Calculated results with some random noise added

crystal, space group, system, functional, remark, result
zincblende GaP, F-43m, complex formed by silicon at the gallium position and cadmium at the gallium position (Si_Ga–Cd_Ga), approximate HSE06, -, binding energy for neutral defects (> 0 is attractive) 2.34 eV
diamond cubic Si, Fd-3m, P on Si's site next to Sb on Si's site, approximate HSE06, -, binding energy for Fermi energy at the conduction band edge (> 0 is attractive) -0.21 eV
hafnon (HfSiO4), -, complex formed by titanium at the hafnium position and phosphorus at the silicon position (Ti_Hf–P_Si), approximate HSE06, -, binding energy for P_Si (q = +1) + Ti_Hf (q = 0) → (P_Si–Ti_Hf) (q = +1) (> 0 is attractive) 0.19 eV
wurtzite GaN, P63mc, C on N's site next to F on N's site, approximate HSE06, -, binding energy for C_N (q = 0) + F_N (q = +2) → (C_N–F_N) (q = +2) (> 0 is attractive) 0.38 eV
ordered Hf0.5Zr0.5O2, Pc, "complex formed by scandium at the hafnium position and nitrogen at the oxygen position (Sc_Hf–N_O), atomically ordered alloy", approximate HSE06, -, binding energy for Fermi energy at the conduction band edge (> 0 is attractive) -0.5 eV
zincblende GaAs, -, complex formed by oxygen at the arsenic position and beryllium at the gallium position (O_As–Be_Ga), approximate HSE06, -, binding energy for Be_Ga (q = -1) + O_As (q = +1) → (Be_Ga–O_As) (q = 0) (> 0 is attractive) 0.66 eV
rhombohedral perovskite LaAlO3, -, complex formed by an aluminum vacancy defect and fluorine at the oxygen position (Vac_Al–F_O), approximate HSE06, -, binding energy for F_O (q = +1) + Vac_Al (q = -3) → (F_O–Vac_Al) (q = -2) (> 0 is attractive) 1.47 eV
polar orthorhombic HfO2, Pca21, complex formed by titanium at the hafnium position and strontium at the hafnium position (Ti_Hf–Sr_Hf), approximate HSE06, the host may rearrange around Sr_Hf–Ti_Hf(+1); the host may rearrange around Sr_Hf(+1), binding energy for Sr_Hf (q = +1) + Ti_Hf (q = 0) → (Sr_Hf–Ti_Hf) (q = +1) (> 0 is attractive) 0.51 eV
tetragonal SrTiO3, -, complex formed by niobium at the titanium position and aluminum at the titanium position (Nb_Ti–Al_Ti), approximate HSE06, "sensitive to the host's soft mode; the perfect host can distort, which the reference lacks", binding energy for Al_Ti (q = -1) + Nb_Ti (q = +1) → (Al_Ti–Nb_Ti) (q = 0) (> 0 is attractive) -0.05 eV
alpha-Al2O3, R-3c, complex formed by nitrogen at the oxygen position and calcium at the aluminum position (N_O–Ca_Al), approximate HSE06, -, binding energy for Ca_Al (q = -1) + N_O (q = +1) → (Ca_Al–N_O) (q = 0) (> 0 is attractive) 1.07 eV
BN, F-43m, complex formed by a hydrogen interstitial and sulfur at the nitrogen position (H_i–S_N), approximate HSE06, S_N–H_i(+2) is lower with its parts further apart, binding energy for Fermi energy at the valence band edge (> 0 is attractive) -1.18 eV
beta-Si3N4, P63/m, complex formed by phosphorus at the silicon position and carbon at the nitrogen position (P_Si–C_N), approximate HSE06, -, binding energy for C_N (q = -1) + P_Si (q = +1) → (C_N–P_Si) (q = 0) (> 0 is attractive) 1.68 eV
wurtzite AlN, -, complex formed by titanium at the aluminum position and hafnium at the aluminum position (Ti_Al–Hf_Al), approximate HSE06, -, binding energy for Hf_Al (q = +1) + Ti_Al (q = 0) → (Hf_Al–Ti_Al) (q = +1) (> 0 is attractive) 0.21 eV
4H-SiC, -, complex formed by a silicon-on-carbon antisite and chlorine at the carbon position (Si_C–Cl_C), approximate HSE06, -, binding energy for Fermi energy at the conduction band edge (> 0 is attractive) 0 eV
diamond-cubic Ge, Fd-3m, complex formed by a substitutional sulfur dopant and a substitutional gallium dopant (S_Ge–Ga_Ge), approximate HSE06, -, binding energy for Ga_Ge (q = -1) + S_Ge (q = +2) → (Ga_Ge–S_Ge) (q = +1) (> 0 is attractive) 1.5 eV
α-quartz GeO2, P3121, complex formed by nitrogen at the oxygen position and aluminum at the germanium position (N_O–Al_Ge), approximate HSE06, -, binding energy for Al_Ge (q = -1) + N_O (q = 0) → (Al_Ge–N_O) (q = -1) (> 0 is attractive) -0.89 eV
quartz (SiO2), P3221, complex formed by a silicon vacancy defect and hafnium at the silicon position (Vac_Si–Hf_Si), approximate HSE06, the host may rearrange around Hf_Si–v_Si(-1); Hf_Si–v_Si can rearrange into a lower defect, binding energy for Hf_Si (q = 0) + Vac_Si (q = -1) → (Hf_Si–Vac_Si) (q = -1) (> 0 is attractive) 4.12 eV
monoclinic ZrO2, -, complex formed by a hydrogen interstitial and yttrium at the zirconium position (H_i–Y_Zr), approximate HSE06, -, binding energy for Y_Zr (q = -1) + H_i (q = +1) → (Y_Zr–H_i) (q = 0) (> 0 is attractive) 0.3 eV
bixbyite In2O3, Ia-3, Ga on In's site next to a vacancy of In, approximate HSE06, -, binding energy for Ga_In (q = 0) + Vac_In (q = 0) → (Ga_In–Vac_In) (q = 0) (> 0 is attractive) 0.44 eV
Cu2O, Pn-3m, complex formed by a copper vacancy defect and sodium at the copper position (Vac_Cu–Na_Cu), approximate HSE06, the host may rearrange around v_Cu(0), binding energy for neutral defects (> 0 is attractive) 0.77 eV
beta-Ga2O3, -, complex formed by a gallium vacancy defect and aluminum at the gallium position (Vac_Ga–Al_Ga), approximate HSE06, Al_Ga–v_Ga can rearrange into a lower defect; v_Ga can rearrange into a lower defect, binding energy for Al_Ga (q = 0) + Vac_Ga (q = -3) → (Al_Ga–Vac_Ga) (q = -3) (> 0 is attractive) -0.02 eV
wurtzite ZnO, P63mc, complex formed by lithium at the zinc position and lithium at the zinc position (Li_Zn–Li_Zn), approximate HSE06, a level of Li_Zn(0) may be missing; Li_Zn probably holds its hole too weakly here, binding energy for Li_Zn (q = 0) + Li_Zn (q = 0) → (Li_Zn–Li_Zn) (q = 0) (> 0 is attractive) 0.42 eV
anatase TiO2, -, complex formed by an oxygen vacancy defect and niobium at the titanium position (Vac_O–Nb_Ti), approximate HSE06, -, binding energy for neutral defects (> 0 is attractive) -0.82 eV
molybdenite (MoS2), P63/mmc, complex formed by selenium at the sulfur position and fluorine at the sulfur position (Se_S–F_S), approximate HSE06, F_S–Se_S(0) has its parts in two layers, binding energy for F_S (q = 0) + Se_S (q = 0) → (F_S–Se_S) (q = 0) (> 0 is attractive) -0.29 eV